Rough figures, taken from calculations and perturbed at random.

For the NiSb(10-10) (P63/mmc)/Nb3Te(100) (Pm-3n) interface, the approximate r2SCAN+rVV10 work of separation is 2.3 J/m².
The work of separation for the Ta3S2(010) (Aem2)/TbMg(100) (Pm-3m) interface, according to approximate r2SCAN+rVV10, is about 2.25 J/m².
Our approximate HSE06 estimate of the transition level below conduction band (+1/0) for the (Ga_Si–Cu_i) defect complex in alpha-quartz SiO2 (P3221, No. 154) is 5.25 eV.
System: an interfacial Sn impurity occupying the Al, Ga or In site in the In0.5Al0.5P-on-In0.5Ga0.5P(001) heterostructure (1.55×10¹⁴ cm⁻²); functional: approximate HSE06; energy relative to the main interface site (in place of Ga, in the fourth atomic layer of In0.5Ga0.5P): about -0.01 eV.
